| formula | functional | remark | work of separation [J/m²] |
|---|---|---|---|
| WSi-terminated W5Si3-type W<sub>5</sub>Si<sub>3</sub>(110)–Ir(111) interface | ML-r²SCAN+rVV10 | this method failed a lab check | 5.49 |
| rock salt-type NaF(001)–Mo(110) interface | ML-r²SCAN+rVV10 | this method failed a lab check | 0.41 |
| anti-CdI2-type Ta<sub>2</sub>C(01−11)–Ni(111) interface | ML-r²SCAN+rVV10 | this method failed a lab check | 4.34 |
| Co(0001) on Mo-ended SrMoO3(001) (cubic perovskite structure) | ML-r²SCAN+rVV10 | this method failed a lab check | 2.32 |